Surrogate-model predictions

* α-Ga(100)/tetragonal Sr2ZnN2(001) interface: ML-estimated r2SCAN+rVV10 (remark: this method failed a lab check: work of separation) work of separation per unit area 1.12 J m-2
* tetragonal CuGaS2(110)/SiC(110) [F-43m] interface: ML-estimated r2SCAN+rVV10 work of separation per unit area 1.79 J m-2
* Pt(001)/MoSi2(110) stack: ML-estimated r2SCAN+rVV10 (remark: this method has passed no lab check, and failed one on pairs that react) interface separation energy 4.71 J m-2
* cubic TbHg(110)/cubic AlSb(110) interface: ML-estimated r2SCAN+rVV10 (remark: this method failed a lab check: work of separation) work of separation per unit area 1.47 J m-2
* cubic SiC2N4(110)/cubic BAs(110) interface: ML-estimated r2SCAN+rVV10 work of separation per unit area 0.73 J m-2
* NiAs-type RhTe(10-10)/tetragonal TiAl3(112) interface: ML-estimated r2SCAN+rVV10 work of separation per unit area 1.81 J m-2
* rhombohedral RbDyO2(0001)/orthorhombic SrGa2Te4(010) interface: ML-estimated r2SCAN+rVV10 work of separation per unit area 1.08 J m-2
* rock-salt InTe(110)/NaCl-type ThSe(100) interface: ML-estimated r2SCAN+rVV10 work of separation per unit area 1.16 J m-2
* cubic LaSn3(110)/cubic LuRh2(100) interface: ML-estimated r2SCAN+rVV10 work of separation per unit area 3.07 J m-2
* bcc Li(100)/ferroelectric orthorhombic ZrO2(110) interface: ML-estimated r2SCAN+rVV10 (remark: this method failed a lab check: work of separation) work of separation per unit area 1.61 J m-2
* cubic BAs(100)/trigonal BiPO4(10-10) interface: ML-estimated r2SCAN+rVV10 work of separation per unit area 1.42 J m-2
* cubic SrTiO3(100)/rhombohedral Al4C3(0001) interface: ML-estimated r2SCAN+rVV10 work of separation per unit area 1.82 J m-2
* P63mc MoN(10-10) on P-6m2 WN(10-12): ML-estimated r2SCAN+rVV10 work of separation per unit area 4.58 J m-2
* Al(001)/LiCl(001) stack: ML-estimated r2SCAN+rVV10 (remark: this method failed a lab check: a work of adhesion's change between two substrates) interface separation energy 0.24 J m-2
* I4/mmm HfH2(112) on P3121 IrGe4(10-11): ML-estimated r2SCAN+rVV10 work of separation per unit area 2.35 J m-2
* cubic MgAu(110)/cubic Laves phase ZrW2(100) interface: ML-estimated r2SCAN+rVV10 work of separation per unit area 3.43 J m-2